Machine-learning estimates, not calculations

| Crystal | Theory | Remark | Work of separation (WoS) [J m⁻²] |
|---|---|---|---|
| Ti<sub>2</sub>Se(010)/VN(100) stack | estimated r2SCAN+rVV10 | - | 2.24 |
| Fm-3m NaCl(110) on I-42d ZnGeP2(101) | estimated r2SCAN+rVV10 | - | 0.45 |
| W<sub>5</sub>Si<sub>3</sub>(101)/ZnSnF<sub>6</sub>(01-12) stack | estimated r2SCAN+rVV10 | this method failed a lab check: work of separation | 1.17 |
| Ta(110)/Zr<sub>2</sub>InN(0001) stack | estimated r2SCAN+rVV10 | - | 4.22 |